A fitted model's guesses (not calculations).

We ran ML-r2SCAN with HSE06 band edges on N<sub>O</sub> in MnO<sub>6</sub>Pb<sub>2</sub>Zr (P4mm) (in the growth limit that most favours this defect) (remark: further charges may be stable) and found that its formation energy with Fermi level at valence band top (charge +2) is 1.97 eV.
We ran ML-r2SCAN with HSE06 band edges on C on O's site in CaTe2O5 (P21/c) (in the growth that favours it most) (remark: further charges may be stable) and found that its formation energy with Fermi level at valence band top (charge +2) is 0.58 eV.
When Co<sub>Al</sub> in Al<sub>2</sub>SiTe (I-42d) (in the growth limit that most favours this defect) is calculated with ML-r2SCAN+rVV10 with HSE06 band edges (remark: further charges may be stable), the formation energy with Fermi level at valence band top (charge +2) is 2.96 eV.
We ran ML-r2SCAN with HSE06 band edges on Zn<sub>Mg</sub> in MgSe<sub>4</sub>Zn<sub>3</sub> (I-42m) (in the growth limit that most favours this defect) (remark: further charges may be stable) and found that its formation energy with Fermi level at valence band top (charge +2) is 0.80 eV.
When Hg<sub>Cd</sub> in Cd<sub>2</sub>HgSeTe<sub>2</sub> (Cmc2<sub>1</sub>) (in the growth limit that most favours this defect) is calculated with ML-r2SCAN+rVV10 with HSE06 band edges (remark: further charges may be stable), the formation energy with Fermi level at valence band top (charge +2) is 0.74 eV.
We ran ML-r2SCAN+rVV10 with HSE06 band edges on V<sub>Hg</sub> in Hg<sub>3</sub>Se<sub>2</sub>Te (Cc) (in the growth limit that most favours this defect) (remark: further charges may be stable) and found that its formation energy with Fermi level at valence band top (charge +2) is 1.46 eV.
We ran ML-r2SCAN with HSE06 band edges on V<sub>Se</sub> in AlBa<sub>2</sub>BiSe<sub>5</sub> (Pnma) (in the growth limit that most favours this defect) (remark: further charges may be stable) and found that its formation energy with Fermi level at valence band top (charge +2) is -1.33 eV.
When N<sub>O</sub> in double perovskite strontium yttrium tantalate (in the growth limit that most favours this defect) is calculated with ML-r2SCAN with HSE06 band edges (remark: further charges may be stable), the formation energy with Fermi level at valence band top (charge +2) is -1.60 eV.
When C<sub>O</sub> in lutetium niobate (LuNbO<sub>4</sub>) (C2/c) (in the growth limit that most favours this defect) is calculated with ML-r2SCAN with HSE06 band edges (remark: further charges may be stable), the formation energy with Fermi level at valence band top (charge +2) is -1.41 eV.
We ran ML-r2SCAN with HSE06 band edges on Si<sub>S</sub> in BeS<sub>2</sub>Zn (I-42d) (in the growth limit that most favours this defect) (remark: further charges may be stable) and found that its formation energy with Fermi level at valence band top (charge +2) is 0.93 eV.
When B vacancy in Ca3B2S6 (C2/c) (in the growth that favours it most) is calculated with ML-r2SCAN with HSE06 band edges (remark: further charges may be stable), the formation energy with Fermi level at valence band top (charge +2) is -0.01 eV.
We ran ML-r2SCAN+rVV10 with HSE06 band edges on V<sub>P</sub> in ruthenium tetraphosphide (RuP<sub>4</sub>) (C2/c) (in the growth limit that most favours this defect) (remark: further charges may be stable) and found that its formation energy with Fermi level at valence band top (charge +2) is 2.35 eV.
We ran ML-r2SCAN with HSE06 band edges on S<sub>O</sub> in double perovskite InNbO<sub>6</sub>Sr<sub>2</sub> (P2<sub>1</sub>/c) (in the growth limit that most favours this defect) (remark: further charges may be stable) and found that its formation energy with Fermi level at valence band top (charge +2) is -1.43 eV.
We ran ML-r2SCAN+rVV10 with HSE06 band edges on V<sub>Te</sub> in MgTe<sub>5</sub>Zn<sub>4</sub> (I-4m2) (in the growth limit that most favours this defect) (remark: further charges may be stable) and found that its formation energy with Fermi level at valence band top (charge +2) is 0.51 eV.
We ran ML-r2SCAN+rVV10 with HSE06 band edges on V<sub>Te</sub> in CaIn<sub>2</sub>Sc<sub>2</sub>SrTe<sub>8</sub> (P1) (in the growth limit that most favours this defect) (remark: further charges may be stable) and found that its formation energy with Fermi level at valence band top (charge +2) is 0.72 eV.
When V<sub>Y</sub> in lanthanum yttrium oxide (LaYO<sub>3</sub>) (Pccn) (in the growth limit that most favours this defect) is calculated with ML-r2SCAN with HSE06 band edges (remark: further charges may be stable), the formation energy with Fermi level at valence band top (charge +2) is 3.04 eV.
We ran ML-r2SCAN with HSE06 band edges on I<sub>i</sub> in Ba<sub>2</sub>ClH<sub>2</sub>IO<sub>2</sub> (P3m1) (in the growth limit that most favours this defect) (remark: further charges may be stable) and found that its formation energy with Fermi level at valence band top (charge +2) is 1.05 eV.
We ran ML-r2SCAN with HSE06 band edges on N<sub>O</sub> in MgO<sub>2</sub>Zn (R-3m) (in the growth limit that most favours this defect) (remark: further charges may be stable) and found that its formation energy with Fermi level at valence band top (charge +2) is 1.32 eV.
We ran ML-r2SCAN with HSE06 band edges on Cr<sub>O</sub> in Ba<sub>2</sub>Bi<sub>3</sub>O<sub>12</sub>SSc (P-1) (in the growth limit that most favours this defect) (remark: further charges may be stable) and found that its formation energy with Fermi level at valence band top (charge +2) is 1.20 eV.
When V<sub>N</sub> in Ca<sub>4</sub>Hf<sub>3</sub>N<sub>8</sub>Ti (R3) (in the growth limit that most favours this defect) is calculated with ML-r2SCAN with HSE06 band edges (remark: further charges may be stable), the formation energy with Fermi level at valence band top (charge +2) is -1.74 eV.
We ran ML-r2SCAN with HSE06 band edges on N on O's site in LiTaO3 (R3c) (in the growth that favours it most) (remark: further charges may be stable) and found that its formation energy with Fermi level at valence band top (charge +2) is -1.70 eV.
When V<sub>As</sub> in As<sub>2</sub>Rb<sub>2</sub>S<sub>6</sub>Sn (P-3) (in the growth limit that most favours this defect) is calculated with ML-r2SCAN+rVV10 with HSE06 band edges (remark: further charges may be stable), the formation energy with Fermi level at valence band top (charge +2) is 0.22 eV.
When interstitial Ga in AuGaSe2 (I-42d) (in the growth that favours it most) is calculated with ML-r2SCAN with HSE06 band edges (remark: further charges may be stable), the formation energy with Fermi level at valence band top (charge +2) is 1.68 eV.
We ran ML-r2SCAN with HSE06 band edges on Cr<sub>Dy</sub> in Dy<sub>2</sub>OS<sub>2</sub> (P2<sub>1</sub>/c) (in the growth limit that most favours this defect) (remark: further charges may be stable) and found that its formation energy with Fermi level at valence band top (charge +2) is 0.76 eV.